Approximate values: calculated results with some random noise added.

When vacancy-assisted diffusion of substitutional yttrium on hafnium sites in HfO<sub>2</sub> (No. 29, polar orthorhombic, charge state -5) (remark: The r2SCAN search in the smaller supercell gave a path whose top lies 0.7 eV above this path's highest saddle in that same cell; The guest and the vacancy have formal charges of one sign, so they may repel, and be kept together only by the definition) is treated with approximate r²SCAN, the upper bound on the migration barrier (in all three dimensions) is about 4.36 eV.
Approximate r²SCAN upper bound on the migration barrier (in all three dimensions) for diffusion of interstitial copper in HfO<sub>2</sub> (No. 14, monoclinic, charge state +1): about 2.62 eV.
For diffusion of interstitial silver in GeO<sub>2</sub> (No. 152, α-quartz, charge state +1), approximate r²SCAN gives the upper bound on the migration barrier (in all three dimensions) as 0.62 eV.
With approximate r²SCAN, the upper bound on the migration barrier (in all three dimensions) for diffusion of interstitial boron in TiSi<sub>2</sub> (No. 70, C54) is about 2.24 eV.
For vacancy-assisted diffusion of substitutional scandium on zirconium sites in ZrO<sub>2</sub> (No. 14, monoclinic, charge state -5) (remark: The guest and the vacancy have formal charges of one sign, so they may repel, and be kept together only by the definition), we find the approximate r²SCAN upper bound on the migration barrier (within the (1 0 0) plane) to be 2.80 eV.
Evaluating the upper bound on the migration barrier (in all three dimensions) for diffusion of interstitial nitrogen in Al<sub>2</sub>O<sub>3</sub> (No. 12, θ-phase, charge state -1) with approximate r²SCAN gives 2.60 eV.
In the case of diffusion of interstitial titanium in Ga<sub>2</sub>O<sub>3</sub> (No. 12, β-phase, charge state +2) (remark: In r2SCAN a form with the displaced host atom further from the guest, or the host further rearranged, lies up to 0.2 eV below the lowest compact form; In r2SCAN, at the highest saddle, a mostly filled level lies 0.21 eV above the host's conduction edge, so with that method's gap the defect may not hold this charge there; The program warned of excitonic_instability at the lowest form or on the highest hop, so an electronic state may not be the lowest; At the highest saddle the closed shell isn't the lowest electronic state), the upper bound on the migration barrier (in all three dimensions) from approximate r²SCAN is about 2.0 eV.
Method: approximate r²SCAN; property: upper bound on the migration barrier (within the (0 1 0) plane); structure: diffusion of interstitial zirconium in HfO<sub>2</sub> (No. 29, polar orthorhombic, charge state +4) (remark: r2SCAN's barrier changed by +0.48 eV from the smaller supercell to the larger, so it may not be converged in the cell's size); value: 3.40 eV.
